## SrAl2Si6O16 [P1, triclinic]
ML-r2SCAN shifted to the HSE06 gap results
direct-transition absorption coefficient α(589 nm): 0.0 per μm

## Cs3ICl2 [P-3m1, trigonal]
ML-r2SCAN shifted to the HSE06 gap + SOC results
direct-transition absorption coefficient α(589 nm): 0.0 per μm

## Ho3NiInS7 [P6_3, hexagonal]
ML-r2SCAN shifted to the HSE06 gap results
direct-transition absorption coefficient α(589 nm): 0.0 per μm

## AgVNO5 [P-1, triclinic]
ML-r2SCAN+U shifted to the HSE06 gap results
direct-transition absorption coefficient α(589 nm): 8.8 per μm

## AgCu3Al4Se8 [P1, triclinic]
ML-r2SCAN+rVV10 shifted to the HSE06 gap results
direct-transition absorption coefficient α(589 nm): 0.2 per μm

## P9H10N2Ga [P-1, triclinic]
ML-r2SCAN+rVV10 shifted to the HSE06 gap results
direct-transition absorption coefficient α(589 nm): 0.0 per μm

## CaUI4Cl2 [C2, monoclinic]
ML-r2SCAN+rVV10 shifted to the HSE06 gap results
direct-transition absorption coefficient α(589 nm): 0.0 per μm

## Tb4PtN2Te2 [P-1, triclinic]
ML-r2SCAN+rVV10 shifted to the HSE06 gap results
direct-transition absorption coefficient α(589 nm): 17.6 per μm

## CdPd(PO4)2 [P-3, trigonal]
ML-r2SCAN shifted to the HSE06 gap results
direct-transition absorption coefficient α(589 nm): 0.0 per μm

## Ag2P2O7 [C2/c, monoclinic]
ML-r2SCAN shifted to the HSE06 gap results
direct-transition absorption coefficient α(589 nm): 4.4 per μm

## Cs3Ca2Hg3Br13 [P-43n, cubic]
ML-r2SCAN+rVV10 shifted to the HSE06 gap results
direct-transition absorption coefficient α(589 nm): 0.0 per μm

## Ir10Fe5WMo4O30 [P-1]
ML-r2SCAN+U shifted to the HSE06 gap results
direct-transition absorption coefficient α(589 nm): 7.5 per μm

## CsCr2F6 [C2]
ML-r2SCAN+U shifted to the HSE06 gap results
direct-transition absorption coefficient α(589 nm): 0.0 per μm

## Cs2RbVBr6 [Fm-3m, cubic]
ML-r2SCAN+U shifted to the HSE06 gap results
direct-transition absorption coefficient α(589 nm): 0.0 per μm

## FrK2LiCl4 [P2/m]
ML-r2SCAN+rVV10 shifted to the HSE06 gap results
direct-transition absorption coefficient α(589 nm): 0.0 per μm

## Na2ScBiO4 [P2/m, monoclinic]
ML-r2SCAN+U shifted to the HSE06 gap results
direct-transition absorption coefficient α(589 nm): 0.0 per μm